Approximate values: calculated results with some random noise added.

Approximate r2SCAN | N on O's site next to Ti on Zr's site in monoclinic ZrO2 (P21/c) | (+3/+2) thermodynamic transition level above the valence band edge | about 1.1 eV
In the approximate r2SCAN description of interstitial Li at the Si0.5Ge0.5/Ge(001) interface (1.55×10¹⁴ cm⁻²) (remark: the alloy is an ordered stand-in), the E_rel of an interstitial in the Si0.5Ge0.5 interior vs. the main interface site is about -0.1 eV.
In approximate HSE06, the metastable (+5/+4) thermodynamic transition level below the conduction band edge associated with substitutional tin on the gallium site neighboring substitutional carbon on the oxygen site in monoclinic Ga2O3 (remark: C_O–Sn_Ga(+5) may not be converged) is 1.53 eV.
In this work, the metastable (+2/+1) thermodynamic transition level below the conduction band edge for substitutional germanium on the zirconium site neighboring substitutional chlorine on the oxygen site in monoclinic ZrO2 at the approximate HSE06 level is 5.23 eV.
Result for a vertical MoSi2N4/PtTe2 heterostructure of monolayers (remark: this method failed a lab check: barrier for holes), approximate r2SCAN+rVV10 with HSE06 band edges level, VBM of PtTe2 relative to MoSi2N4: 1.13 eV.
Approximate r2SCAN predicts the metastable (−1/−2) thermodynamic transition level above the valence band edge for Ca on Zr's site next to Hf on Zr's site in monoclinic ZrO2 (P21/c) to be 0.3 eV.
Within approximate r2SCAN, the segregation energy relative to bulk silicon for Na as an interstitial at the interface of Si0.5Ge0.5 on Si(001) (0.84×10¹⁴ per cm²) (remark: the alloy is an ordered stand-in) comes to about -0.25 eV.
Property: complex binding energy for (N_{O}-Zr_{Sc})⁺⁵ from N_{O}⁺⁴ + Zr_{Sc}⁺¹ (> 0 is attractive); system: substitutional zirconium on the scandium site neighboring substitutional nitrogen on the oxygen site in C-type Sc2O3 (remark: N_O–Zr_Sc(+5) has rearranged away from the named sites; N_O–Zr_Sc(+5) may not be converged); approximate PBE0 value: about -1.70 eV.
Result for Fm-3m SrF2(111) on Fm-3m CaSe(100), approximate r2SCAN+rVV10 with HSE06 band edges level, VBM of SrF2 relative to CaSe: about -5.73 eV.
The entry for In_Al or In_Ga at the AlAs/GaAs(001) interface (1.56×10¹⁴ cm⁻²) records the approximate r2SCAN site energy when replacing gallium in the interior of GaAs, with the main interface site taken as zero as 0.03 eV.
